| Formula | Space group | System | Theory | Remark | Result |
|---|---|---|---|---|---|
| Cr5Ba6O15 | Imm2, No. 44 | - | ML-DFT (r2SCAN) | - | Debye velocity 3.34 km s⁻¹ |
| Pb6Sn9Zn5Ba10 | R3m, No. 160 | - | ML-DFT (r2SCAN) | - | stiffness coefficient c33 63 GPa |
| Sr3CaP | C2/m | - | ML-DFT (r2SCAN) | - | electronic DOS g(EF) 0.417 per eV per atom |
| AlNi6Ge | P-6m2, No. 187 | - | ML-DFT (r2SCAN) | - | reflectance (λ = 450 nm) 53.9 % |
| Al2GaNi4Y | R-3m, No. 166 | - | ML-DFT (r2SCAN) | - | luminous transmittance T_lum for a 10 nm thin film 34.3 % |
| In6Ir6Sr | Immm, No. 71 | - | ML-DFT (r2SCAN) | - | mass per unit volume 12.9 g/cm^3 |
| MnRuGa | I-4m2 | - | ML-DFT (r2SCAN) | - | universal elastic anisotropy (AU) 2.43 |
| (Al2O3)0.493(HfO2)0.284(SrO)0.224 glass | - | - | ML-r2SCAN+rVV10 | a learned potential made the glass | mean bond length ⟨d⟩ 2.035 Å |
| interface between Rh (001) and CdF2 (110) | - | - | ML-r2SCAN+rVV10 | this method failed a lab check | equilibrium wetting angle θeq 125 ° |
| Mg2ZnPt9 | Cmce | - | ML-DFT (r2SCAN) | - | lowest unscreened intraband plasma energy over electric-field directions 4.44 eV |
| TlGa7Sb8 | F-43m | - | ML-r2SCAN+rVV10 | - | phonon free energy at 50 K 24.6 meV/atom |
| Eu2Br3Cl | P-3m1, No. 164 | - | ML-DFT (r2SCAN) | - | valence-band separation Ev1 − Ev2 within the VBM spin channel 0.003 eV |
| La3Cu3Al8 | Immm | - | ML-DFT (r2SCAN) | probably metallic, and in good metals electrons carry most of the heat | minimum lattice thermal conductivity 0.92 W/m-K |
| CuGaO2 (01-12)/CuInSe2 (110) heterointerface, coincidence cell 2 | - | - | ML-r2SCAN+rVV10 with HSE06 band edges | - | barrier height for electrons going from the substrate to the film 1.10 eV |
| H15C17BrNO | P4/m, No. 83 | - | ML-r2SCAN+rVV10 | - | cohesive energy Ec including the spin-orbit interaction 5.03 eV atom⁻¹ |
| Ru3Cu2O8 | C2/m, No. 12 | - | ML-DFT (r2SCAN) | - | stiffness coefficient c13 116 GPa |
| NiCaLi2F6 | R3, No. 146 | - | ML-r2SCAN+U shifted to the HSE06 gap | - | ordinary index no at 589 nm (E ⊥ c) 1.46 |
| Mo2Ra4Na2O11 | Amm2, No. 38 | - | ML-r2SCAN shifted to the HSE06 gap | - | α at 589 nm (direct transitions only) 0.0 per μm |
| ErLi2Sr2Si2B18 | R-3m, No. 166 | - | ML-DFT (r2SCAN) | - | Debye temperature 772 K |
| Cr8Bi22AgYO48 | P1, No. 1 | - | ML-r2SCANh | - | predicted band gap with SOC 1.69 eV |
| PtAuSb | P-6m2, No. 187 | - | ML-r2SCAN+rVV10 | - | formation energy with SOC -0.12 eV atom⁻¹ |
| IrGe on diamond(110) | - | - | ML-r2SCAN with HSE06 band edges | this method failed a lab check | Schottky barrier to the valence band 0.89 eV |
| Sn4CaRb2 | I4/mmm, No. 139 | - | ML-DFT (r2SCAN) | - | mass per unit volume 4.04 g/cm^3 |
| RuZr3O | Pm-3m, No. 221 | - | ML-DFT (r2SCAN) | - | universal elastic anisotropy (AU) 0.275 |
| AgNi4Y | Cmmm, No. 65 | - | ML-DFT (r2SCAN) | - | C_abs/V of a small sphere in water (700–1350 nm) 4.38 μm²/μm³ |
| C3H6CsO7P | P1, No. 1 | - | ML-r2SCAN+rVV10 | - | phonon free energy at 298 K 150 meV/atom |
| ScTiNi2Pt4 | I4/mmm | - | ML-DFT (r2SCAN) | - | transport spin polarisation 5 % |
| Ga4MnHf5 | P4/mmm, No. 123 | - | ML-DFT (r2SCAN) | - | stiffness coefficient c12 99 GPa |
| MgRh2Ga2 | P4/nmm | - | ML-DFT (r2SCAN) | - | square root of the mean-square Fermi velocity 6.39 ×10⁵ m/s |
| GaAs1−xSbx (x = 0.625)/InAs1−xPx (x = 0.5625) interface, strained to InP (001) | - | - | ML-HSE06 + spin-orbit coupling | - | predicted energy gap of the first layer 0.66 eV |
| Sn3ScMg2 | P4/mmm, No. 123 | - | ML-DFT (r2SCAN) | probably metallic, and in good metals electrons carry most of the heat | minimum lattice thermal conductivity 0.476 W/m-K |
| Bi6SeO12 | R-3, No. 148 | absolute temperature 300 K | ML-r2SCAN+rVV10 | - | median heat-carrier lifetime 5.9 ps |